Machine-learning estimates, not calculations

Compound  Space group  Case  Functional  Remark  Trap level E_t − E_v (-5/-3) [eV]
monoclinic HfO2  P2_1/c, #14  N_{i}-Mn_{Hf} pair  ML-predicted hybrid DFT (HSE06)  shallow levels aren't counted  4.23